Task: estimate the ML-HSE06 hybrid DFT result for At vacancy in GeAt2 [P-3m1] (remark: further charges may be stable).
Answer: acceptor ionization energy (-1/0) 1.12 eV

Task: estimate the ML-r2SCAN with HSE06 band edges result for a tellurium-site vacancy (V(Te)) in InO6ScTe [P-31c, no. 163] (remark: further charges may be stable).
Answer: acceptor ionization energy (-1/0) 2.33 eV

Task: estimate the ML-HSE06 hybrid DFT result for a selenium-site vacancy (v(Se)) in Ag3S2Se2V [Cmm2, no. 35] (remark: further charges may be stable).
Answer: acceptor ionization energy (-1/0) 1.48 eV

Q: What does ML-HSE06 hybrid DFT give for a carbon-for-phosphorus substitution (C(P)) in OPYZn [R-3m, no. 166] (remark: further charges may be stable)?
A: The acceptor ionization energy (-1/0) is 0.01 eV.

Q: What does ML-HSE06 hybrid DFT give for a sulfur-site vacancy (V(S)) in GeS2Se12Si6 [C2, no. 5] (remark: further charges may be stable)?
A: The acceptor ionization energy (-1/0) is 2.35 eV.

Q: What does ML-HSE06 hybrid DFT give for an oxygen-site vacancy (V(O)) in CuGdO8W2 [P-1, no. 2] (remark: further charges may be stable)?
A: The acceptor ionization energy (-1/0) is 1.74 eV.

Task: estimate the ML-r2SCAN with HSE06 band edges result for a nitrogen-for-oxygen substitution (N(O)) in Ge2O48OsSi21 [P1, no. 1] (remark: further charges may be stable).
Answer: acceptor ionization energy (-1/0) 1.99 eV

Q: What does ML-DD-RSH-CAM give for a tantalum-for-uranium substitution (Ta(U)) in O12Tm6U [R-3, no. 148] (remark: further charges may be stable; 4f levels left out)?
A: The acceptor ionization energy (-1/0) is 1.99 eV.

Q: What does ML-HSE06 hybrid DFT give for N on O's site in WOBr4 [I4] (remark: further charges may be stable)?
A: The acceptor ionization energy (-1/0) is 0.73 eV.

Task: estimate the ML-HSE06 hybrid DFT result for a tellurium-for-sulfur substitution (Te(S)) in GeS2 [I4_1/acd, no. 142] (remark: further charges may be stable).
Answer: acceptor ionization energy (-1/0) 2.94 eV

Q: What does ML-r2SCAN+rVV10 with HSE06 band edges give for a sulfur-site vacancy (V(S)) in Mg2Na3S6U [C2/m, no. 12] (remark: further charges may be stable)?
A: The acceptor ionization energy (-1/0) is 2.58 eV.

Q: What does ML-r2SCAN with HSE06 band edges give for a strontium-on-gallium antisite defect (Sr(Ga)) in F5GaSr [I4/mmm, no. 139] (remark: further charges may be stable)?
A: The acceptor ionization energy (-1/0) is 2.91 eV.

Task: estimate the ML-HSE06 hybrid DFT result for a vanadium-site vacancy (v(V)) in Ba2O7V2 [C2/m, no. 12] (remark: further charges may be stable).
Answer: acceptor ionization energy (-1/0) 2.73 eV

Task: estimate the ML-HSE06 hybrid DFT result for a zinc-for-strontium substitution (Zn(Sr)) in In2O10Si3Sr [P-1, no. 2] (remark: further charges may be stable).
Answer: acceptor ionization energy (-1/0) 4.61 eV

Task: estimate the ML-r2SCAN meta-GGA result for an indium-site vacancy (V(In)) in Ga8InS11Si2Y [Pnma, no. 62] (remark: further charges may be stable).
Answer: acceptor ionization energy (-1/0) 0.48 eV

Q: What does ML-HSE06 hybrid DFT give for Ca on Ga's site in Ga4GeSb2Te [I-42m] (remark: further charges may be stable)?
A: The acceptor ionization energy (-1/0) is 0.08 eV.